Ti3WN4 (Pm-3m) by ML-HSE06 → predicted band gap 0.0 eV
rhombohedral CaGa2As2 (10-14)/rhombohedral Zn2SiO4 (21-31) interface by ML-r2SCAN+rVV10 (remark: this method failed a lab check) → work of separation 1.4 J/m²
RbZnSb (F-43m) by ML-r2SCAN+rVV10 → electron effective mass 0.11 m_e
La3Al2Zn3Si3Te15 (P-1) by ML-r2SCAN → electron effective mass 1.0 m_e
Ti6Al4Co20SiB4 (R-3m), (01-12) surface plane by ML-r2SCAN → work function 4.5 eV
ScCo2Sn (P63/mmc) by ML-r2SCAN → shear modulus 63 GPa
amorphous La35Ni34Zn19In12 oxide by ML-r2SCAN+rVV10 (remark: a learned potential made the glass) → formation energy -2.4 eV/atom
Ca2Ag(PO4)2 (P-1), Be-on-Ca substitution (BeCa) by ML-HSE06 (remark: further charges may be stable) → transition level above valence band (0/-1) 2.6 eV